Within ML-HSE, K2SrPbO4 in I-42m is found to have a predicted band gap of 3.13 eV.
Within ML-r2SCAN with HSE06 band edges, O on P's site in CdGa4P4S in R3m (in the growth that favours it most) (remark: further charges may be stable) is found to have a formation energy with Fermi level in mid gap of 2.15 eV.
Within ML-r²SCAN, ordered Ba0.5Sr0.5Lu2O4 in Pna2_1, no. 33 is found to have a bulk modulus of 129 GPa.
Within ML-r2SCAN+rVV10, Fm-3m MgS(100) on Fm-3m K2O(111) (remark: this method failed a lab check) is found to have a work of separation of 0.19 J/m².
Within ML-r2SCAN+rVV10 on a learned potential's paths, Cd_i diffusion in CdNi2S3 in Cc, no. 9 (ion charge: 2, path: the easiest) is found to have a migration barrier of 0.27 eV.
Im-3m Na(110) on P4mm BaTiO3(110) was studied in ML-r2SCAN+rVV10 (remark: this method failed a lab check), where its work of separation equals 1.10 J/m².
Within ML-r2SCAN+rVV10, the 1L MoS2/Pt3Sn(111) interface is found to have a unrelaxed work of separation of 0.94 J/m².
Within ML-r2SCAN+U, MnNiLa2O6(11-23) in R3, no. 146 (from the bulk band edges) is found to have an ionization energy of 5.86 eV.